# Approximate values from a learned model

Within ML-r2SCAN+U and HSE06, Hf1 Mn1 O8 V2 in No. 119 is found to have a static dielectric constant of 18.

Within ML-r²SCAN, Mo3Si on SiGe(001) is found to have an interface energy of 1.5 J/m².

Within ML-r2SCAN+rVV10, amorphous Se65Al20Zr8Sb7 (remark: a learned potential made the glass) is found to have a density of 4.4 g/cm³.

Within ML-r2SCAN+rVV10, F14 H3 O2 Sb3 in No. 71 is found to have a bulk modulus of 22 GPa.